Machine-learning estimates, not calculations

[estimated HSE06] monoclinic HfO2 (P21/c), P on O's site next to interstitial F (remark: shallow levels aren't counted): (2+/0) charge transition level above the VBM = 2.65 eV